Neural-network predictions for real and hypothetical materials (not first-principles results):

[ML-r2SCAN meta-GGA] Ta5W5Mo2 (C2/m): plasma frequency = 5.96 eV
[ML-r2SCAN meta-GGA] Co0.72Sc0.07B0.21 metallic glass (remark: a learned potential made the glass): density = 7.66 g/cm³
[ML-r²SCAN+rVV10 with HSE06 band edges] Cd(0001) on a BaO(110) substrate: electron barrier = 0.68 eV
[ML-r²SCAN+rVV10] SbB2O3F3 (P21): hole mass = 2.58 m_e
[ML-r2SCAN meta-GGA] Ac3U3Cu7Si3O14 (Pnma), neutral Cu vacancy, Cu-rich: defect formation energy = 0.23 eV
[ML-r2SCAN meta-GGA] Mg2GeSiP4(100) surface (#82): surface energy = 1.02 J/m²
[ML-r2SCAN meta-GGA] RhPb2/SiGe(110) metal-semiconductor junction: interface energy = 0.28 J/m²
[ML-r2SCAN meta-GGA] Mg2CdSe3 (#43): electronic permittivity = 4.84